amorphous As34Ti8Se58 by ML-r²SCAN+rVV10 (remark: a learned potential made the glass) -> density 4.40 g/cm³
Rh3GaBaSe2 (C2/m), (111) surface by ML-r²SCAN+rVV10 -> work function 3.73 eV
interface between Pb(111) and Ta-terminated aluminium diboride-type TaB₂(0001) by ML-r²SCAN+rVV10 (remark: this method failed a lab check) -> work of separation 2.72 J/m²
CoTh₄Ge₈ (P6₃/mmc, no. 194), neutral missing Co atom (V_Co), cobalt chemical potential at its upper limit by ML-r²SCAN -> defect formation energy 1.06 eV
β-AlGaO₃/β-Al₀.₇₅Ga₁.₂₅O₃ interface on a (001) β-Al₁.₅In₀.₂₅Ga₀.₂₅O₃ substrate by an ML model of a dielectric-dependent hybrid+SOC (remark: this method failed a lab check) -> electron barrier from the first layer into the second -0.29 eV
hexagonal BeO(0001)A/CsCl-type HoHg(111) junction by ML-r²SCAN+rVV10 (remark: this method failed a lab check) -> work of separation 2.31 J/m²
FeIr3Al4 (P4/mmm) by ML-r²SCAN -> shear modulus 132 GPa
ordered Mg₀.₅Hg₀.₅S (P1̄, no. 2) by ML-HSE06 -> electronic permittivity 5.02